Calculated results with some random noise added

When Cu_Rh with a neighbouring V_Rh in Rh (Fm-3m) (fcc) is calculated with approximate r2SCAN, the migration energy (in all three dimensions) is 1.66 eV. We ran approximate r2SCAN on interstitial Ti atoms, q = +4 in HfSiO4 (zircon-type) (remark: r2SCAN's barrier changed by +0.55 eV from the smaller supercell to the larger, so it may not be converged in the cell's size) and found that its migration enthalpy (along [0 0 1]) is 0.88 eV.